Estimated by a model fitted to DFT

{"formula": "4H-SiC", "sg": "P63mc", "case": "Ge on C's site next to interstitial C", "xc": "ML-HSE06", "remark": "shallow levels aren't counted", "triple donor level (3+/2+) below E_c [eV]": 2.89}
{"formula": "rutile SnO2", "sg": "P42/mnm, tetragonal", "case": "Sn-site Na adjacent to O-site F", "xc": "estimated HSE06", "remark": "shallow levels aren't counted", "donor level (+/0) below E_c [eV]": 2.41}
{"formula": "wurtzite GaN", "sg": "P63mc, hexagonal", "case": "Co at an interstitial site adjacent to N-site O", "xc": "surrogate HSE06", "remark": "shallow levels aren't counted", "transition level (2+/0) below E_c [eV]": 0.24}
{"formula": "β-Si3N4", "sg": "P63/m", "case": "La on Si's site next to Se on N's site", "xc": "ML-HSE06", "remark": "shallow levels aren't counted", "transition level (0/2-) below E_c [eV]": 0.68}
{"formula": "zircon-type HfSiO4", "case": "Si-site W adjacent to Hf-site C", "xc": "surrogate HSE06", "remark": "shallow levels aren't counted", "donor level (+/0) below E_c [eV]": 3.54}
{"formula": "c-Si", "case": "N at an interstitial site adjacent to a substitutional vanadium dopant", "xc": "surrogate HSE06", "remark": "shallow levels aren't counted", "donor level (+/0) below E_c [eV]": 1.09}
{"formula": "zincblende ZnS", "case": "Zn-site Re adjacent to S-site Cl", "xc": "estimated HSE06", "remark": "shallow levels aren't counted", "double donor level (2+/+) below E_c [eV]": 1.72}
{"formula": "α-SnO", "case": "O-site F adjacent to Sn-site Al", "xc": "estimated HSE06", "remark": "shallow levels aren't counted", "donor level (+/0) below E_c [eV]": 0.58}
{"formula": "cubic In2O3", "case": "vanadium at an interstitial site adjacent to In-site C", "xc": "estimated HSE06", "remark": "shallow levels aren't counted", "triple donor level (3+/2+) below E_c [eV]": 0.83}
{"formula": "beta-Ga2O3", "case": "Ga-site Nb adjacent to O-site Cl", "xc": "ML-HSE06", "remark": "shallow levels aren't counted", "triple donor level (3+/2+) below E_c [eV]": 1.79}
{"formula": "2H-WSe2", "case": "Se-site Br adjacent to W-site Ag", "xc": "surrogate HSE06", "remark": "shallow levels aren't counted", "acceptor level (0/-) below E_c [eV]": 0.89}
{"formula": "2H-MoS2", "sg": "P63/mmc, hexagonal", "case": "S-site O adjacent to Mo-site Ca", "xc": "surrogate HSE06", "remark": "shallow levels aren't counted", "acceptor level (0/-) below E_c [eV]": 1.12}
{"formula": "wurtzite AlN", "sg": "P63mc", "case": "Sn on Al's site next to a vacancy of N", "xc": "estimated HSE06", "remark": "shallow levels aren't counted", "triple acceptor level (2-/3-) below E_c [eV]": 0.22}
{"formula": "monoclinic ZrO2", "sg": "P21/c, monoclinic", "case": "Zr-site C adjacent to O-site C", "xc": "surrogate HSE06", "remark": "shallow levels aren't counted", "transition level (6+/4+) below E_c [eV]": 3.44}
{"formula": "alpha-quartz SiO2", "sg": "P3221, trigonal", "case": "O-site Te adjacent to Si-site Ge", "xc": "estimated HSE06", "remark": "shallow levels aren't counted", "triple donor level (3+/2+) below E_c [eV]": 7.55}
{"formula": "wurtzite ZnO", "case": "Fe at an interstitial site adjacent to Zn-site Cu", "xc": "surrogate HSE06", "remark": "shallow levels aren't counted", "donor level (+/0) below E_c [eV]": 0.39}